Values estimated by a neural network (not first-principles results)

ML-r2SCAN+rVV10 with HSE06 band edges gives CuPd (110) on BiOCl (001) an Ec − EF at the interface of 0.02 eV.